compound, symmetry, system, theory, remark, result
Ru(0001) on BaO(001) (rock salt structure), -, -, ML-r²SCAN+rVV10 with HSE06 band edges, -, Ec − EF at the interface 1.53 eV
largely disordered NiY on amorphous HfO2 with 4.5 O/nm² between them, -, -, ML-DFT (r2SCAN), a learned potential made the glass; this method failed a lab check, gate electrode EWF 3.47 eV
cubic CoIrCuSi, F4̄3m, -, ML-DFT (PBEsol), -, bulk modulus B 256 GPa
tetragonal PtS (101)/monoclinic La₂SiO₅ (010), -, -, ML-r²SCAN+rVV10 with HSE06 band edges, -, ΔEv (PtS relative to La₂SiO₅) 2.14 eV
CuAu (101)/B-terminated ScB₂ (0001) (aluminium diboride type) interface, -, -, ML-r²SCAN+rVV10, this method failed a lab check, work of separation 3.39 J/m^2
monoclinic Y₆As₃PS₂, C2/m, (100)-oriented surface, ML-r²SCAN+rVV10, -, electron work function 2.97 eV
CdZn3S4, R3m, -, ML-G0W0 with spin-orbit coupling, -, predicted E_gap 3.00 eV
orthorhombic Eu₂BiFeO₇, Imma, (010)-oriented surface, ML-DFT (r2SCAN), -, surface formation energy 1.00 J/m^2